Estimates from a network trained on simulations for known or invented materials.

We ran ML-PBEsol on orthorhombic CaZnO2 (space group No. 33) and found that its bulk modulus B is 98 GPa.
When trigonal YSc2S3 (space group No. 164) is calculated with ML-r²SCAN, the bulk modulus B is 105 GPa.
When orthorhombic WCrRh2B2 (space group No. 31) is calculated with ML-r²SCAN, the bulk modulus B is 270 GPa.
We ran ML-r²SCAN on PdRu7O16 (space group C2) and found that its bulk modulus B is 234 GPa.